# Predictions of a model fitted to DFT for materials that may not exist (not simulated directly)

* BaMnTe2O7 (C2/c), for T = 300 K: ML-r²SCAN frequency below which heat is carried (90%) 180 cm-1
* Mg3Al2Si3O12 garnet: ML-r²SCAN elastic constant (C12) 116 GPa